Approximate values: calculated results with some random noise added.

Applied to the complex formed by a magnesium-on-silicon substitution and a nitrogen monovacancy in β-Si₃N₄, approximate HSE06 gives the metastable (0/−1) level's depth below the conduction band minimum as 4.9 eV.
This section concerns a titanium monovacancy in rutile (TiO₂) (remark: sensitive to the host's soft mode), whose metastable (−2/−3) level's depth below the conduction band minimum in approximate HSE06 is about 1.40 eV.
[approximate HSE06] The metastable (−3/−4) level's depth below the conduction band minimum for the complex formed by a gallium monovacancy and fluorine in an interstitial position in GaN (remark: v_Ga–F_i(-4) may not be converged; v_Ga–F_i can rearrange into a lower defect) is about -0.31 eV.
According to approximate HSE06, the metastable (+5/+4) level's depth below the conduction band minimum for N on O's site next to Ti on Hf's site in HfO2 (Pca21) (remark: the host may rearrange around N_O–Ti_Hf(+5)) equals 5.28 eV.
The approximate HSE06 functional places the metastable (0/−1) level's depth below the conduction band minimum for the complex formed by a phosphorus-on-silicon substitution and hydrogen in an interstitial position in quartz (SiO₂) (P3₂21, #154) at 0.79 eV.
The approximate HSE06 functional places the metastable (+5/+4) level's depth below the conduction band minimum for the complex formed by a carbon-on-oxygen substitution and a tungsten-on-hafnium substitution in ordered Hf₀.₅Zr₀.₅O₂ (Pc, #7, modeled as an ordered alloy) at 3.31 eV.
As for the complex formed by a lanthanum-on-aluminum substitution and the oxygen self-interstitial in alpha-Al₂O₃ (R3̄c, #167), the metastable (0/−1) level's depth below the conduction band minimum with approximate HSE06 comes out at 3.4 eV.
Evaluating the metastable (0/−1) level's depth below the conduction band minimum for the complex formed by a carbon-on-oxygen substitution and a chlorine-on-oxygen substitution in monoclinic ZrO₂ (remark: a level of C_O–Cl_O may be missing) with approximate HSE06 gives about 2.4 eV.
For hydrogen in an interstitial position in cubic ZnS, the metastable (0/−1) level's depth below the conduction band minimum at the approximate HSE06 level of theory is about 1.8 eV.
In approximate HSE06, the metastable (−5/−6) level's depth below the conduction band minimum associated with the complex formed by a germanium-on-zirconium substitution and a zirconium monovacancy in baddeleyite (ZrO₂) (remark: Ge_Zr–v_Zr(-6) may not be converged) is 1.26 eV.
Modelling the complex formed by a carbon-on-oxygen substitution and a magnesium-on-hafnium substitution in ordered Hf₀.₅Zr₀.₅O₂ (Pc, #7, modeled as an ordered alloy) with approximate HSE06, one finds that the metastable (−2/−3) level's depth below the conduction band minimum is about 1.6 eV.
For the complex formed by an indium-on-hafnium substitution and a sulfur-on-oxygen substitution in monoclinic HfO₂ (remark: In_Hf–S_O(+7) may not be converged; a level of In_Hf–S_O may be missing), the approximate HSE06 metastable (+7/+6) level's depth below the conduction band minimum is about 4.8 eV.
The approximate HSE06 data give the metastable (+3/+2) level's depth below the conduction band minimum for the complex formed by a nitrogen-on-oxygen substitution and a tin-on-hafnium substitution in monoclinic HfO₂ (P2₁/c, #14) as 4.83 eV.
